Values estimated by a neural network for known or invented materials.

an ML model of a dielectric-dependent hybrid + spin-orbit coupling run on Ba0.5Sr0.5Hf0.25Sn0.75O3/SrHf0.75Sn0.25O3 interface grown on KTa0.5Nb0.5O3(001) (remark: this method failed a lab check) finished: hole barrier from the first layer into the second = -0.1 eV
an ML model of a dielectric-dependent hybrid + spin-orbit coupling run on SrSn0.75Ge0.25O3/SrSnO3 interface grown on CaZrO3(001) (remark: this method failed a lab check) finished: hole barrier from the first layer into the second = 0.2 eV
an ML model of a dielectric-dependent hybrid + spin-orbit coupling run on PbTiO3/SrZrO3 interface grown on K0.5Ag0.5TaO3(001) (remark: this method failed a lab check) finished: hole barrier from the first layer into the second = 1.5 eV
an ML model of a dielectric-dependent hybrid + spin-orbit coupling run on Sr0.5Ca0.5Zr0.75Hf0.25O3/Ba0.5Pb0.5Sn0.25Ti0.75O3 interface grown on Ba0.5Pb0.5TiO3(001) (remark: this method failed a lab check) finished: hole barrier from the first layer into the second = -1.1 eV
an ML model of a dielectric-dependent hybrid + spin-orbit coupling run on SrHfO3/NaSbO3 interface grown on Ba0.5Sr0.5TiO3(001) (remark: this method failed a lab check) finished: hole barrier from the first layer into the second = 0.3 eV
an ML model of a dielectric-dependent hybrid + spin-orbit coupling run on β-(In0.125Ga0.875)2O3/β-Al0.75In0.5Ga0.75O3 interface grown on β-AlIn0.5Ga0.5O3(001) (remark: this method failed a lab check) finished: hole barrier from the first layer into the second = -0.1 eV
an ML model of a dielectric-dependent hybrid + spin-orbit coupling run on CaHfO3/K0.5Na0.5SbO3 on Ca0.5Pb0.5HfO3(001) (remark: this method failed a lab check) finished: hole barrier from the first layer into the second = 0.1 eV
an ML model of a dielectric-dependent hybrid + spin-orbit coupling run on SrZr0.5Ti0.5O3/KTa0.5Nb0.5O3 interface grown on SrHfO3(001) (remark: this method failed a lab check) finished: hole barrier from the first layer into the second = -0.3 eV
an ML model of a dielectric-dependent hybrid + spin-orbit coupling run on β-Ga2O3/β-Y0.75In0.5Sc0.75O3 on β-In0.25Ga1.75O3(010) (remark: this method failed a lab check) finished: hole barrier from the first layer into the second = 0.0 eV
an ML model of a dielectric-dependent hybrid + spin-orbit coupling run on β-Al1.5Ga0.5O3/β-Al0.75Ga1.25O3 on β-Ga2O3(010) (remark: this method failed a lab check) finished: hole barrier from the first layer into the second = -0.1 eV
an ML model of a dielectric-dependent hybrid + spin-orbit coupling run on β-Al0.5In0.5GaO3/β-Ga2O3 interface grown on β-Al0.5Ga1.5O3(−201) (remark: this method failed a lab check) finished: hole barrier from the first layer into the second = 0.4 eV
an ML model of a dielectric-dependent hybrid + spin-orbit coupling run on KSbO3/LaAlO3 interface grown on BaTiO3(001) (remark: this method failed a lab check) finished: hole barrier from the first layer into the second = -0.5 eV
an ML model of a dielectric-dependent hybrid + spin-orbit coupling run on KTaO3/SrSn0.5Ti0.5O3 interface grown on Ca0.5Pb0.5HfO3(001) (remark: this method failed a lab check) finished: hole barrier from the first layer into the second = 0.2 eV
an ML model of a dielectric-dependent hybrid + spin-orbit coupling run on β-Al1.25In0.5Ga0.25O3/β-(Al0.375Ga0.625)2O3 interface grown on β-Al0.75Ga1.25O3(010) (remark: this method failed a lab check) finished: hole barrier from the first layer into the second = -0.1 eV
an ML model of a dielectric-dependent hybrid + spin-orbit coupling run on BiAl0.75Lu0.25O3/YInO3 interface grown on LSAT(001) (remark: this method failed a lab check) finished: hole barrier from the first layer into the second = 0.4 eV
an ML model of a dielectric-dependent hybrid + spin-orbit coupling run on BaZr0.25Ge0.75O3/LaScO3 interface grown on Ba0.5Ca0.5HfO3(001) (remark: this method failed a lab check) finished: hole barrier from the first layer into the second = 0.1 eV
an ML model of a dielectric-dependent hybrid + spin-orbit coupling run on LaAl0.75Sc0.25O3/Ba0.5Pb0.5HfO3 interface grown on BaHf0.5Sn0.5O3(001) (remark: this method failed a lab check) finished: hole barrier from the first layer into the second = -0.3 eV
an ML model of a dielectric-dependent hybrid + spin-orbit coupling run on PbTiO3/Sr0.5Pb0.5HfO3 interface grown on KTa0.75Nb0.25O3(001) (remark: this method failed a lab check) finished: hole barrier from the first layer into the second = 0.3 eV
an ML model of a dielectric-dependent hybrid + spin-orbit coupling run on β-(Al0.25Ga0.75)2O3/β-Al0.75In0.25GaO3 interface grown on β-In0.25Ga1.75O3(001) (remark: this method failed a lab check) finished: hole barrier from the first layer into the second = 0.1 eV
an ML model of a dielectric-dependent hybrid + spin-orbit coupling run on BiLuO3/CaSnO3 on BiAl0.25Sc0.75O3(001) (remark: this method failed a lab check) finished: hole barrier from the first layer into the second = 1.9 eV
an ML model of a dielectric-dependent hybrid + spin-orbit coupling run on BiLuO3/Ba0.5Sr0.5Zr0.75Sn0.25O3 on BaTiO3(001) (remark: this method failed a lab check) finished: hole barrier from the first layer into the second = 1.6 eV
an ML model of a dielectric-dependent hybrid + spin-orbit coupling run on KNb0.25Sb0.75O3/BaHf0.25Ti0.75O3 on KNbO3(001) (remark: this method failed a lab check) finished: hole barrier from the first layer into the second = -0.4 eV
an ML model of a dielectric-dependent hybrid + spin-orbit coupling run on K0.5Na0.5SbO3/PbTiO3 interface grown on Sr0.5Pb0.5Zr0.25Ge0.75O3(001) (remark: this method failed a lab check) finished: hole barrier from the first layer into the second = -1.8 eV
an ML model of a dielectric-dependent hybrid + spin-orbit coupling run on β-Al1.25In0.25Ga0.5O3/β-(In0.125Ga0.875)2O3 interface grown on β-Al1.25Ga0.75O3(010) (remark: this method failed a lab check) finished: hole barrier from the first layer into the second = -0.1 eV